ML estimates for possibly hypothetical materials (not simulated directly).

ML-r2SCAN run on intermetallic TaMo₅(111) surface [Cmmm] finished: work function = 4.11 eV
ML-r2SCAN run on intermetallic Zr₂Ru₄InSn(0001) surface [R3̄m] finished: work function = 4.35 eV